ML-r2SCAN+U gives CaMn$_2$O$_4$ (P$\bar{1}$, No. 2) a hole mass of 3.6 m_e. ML-HSE06 predicts that CoH$_{33}$C$_{24}$IO$_{14}$ (Cmc2$_1$, No. 36) has a predicted band gap of 3.71 eV. ML-r2SCAN+rVV10 with HSE06 band edges gives a PdCoO$_2$(0001) [R$\bar{3}$m]/YInO$_3$(11$\bar{2}$0) [P6$_3$cm] Schottky contact (remark: this method failed a lab check) an electron barrier of 0.63 eV. ML-r2SCAN predicts that W and Y on each other's sites in YW3 (Pm-3m) (charge: 0) has an energy to exchange two nearby atoms of 1.52 eV.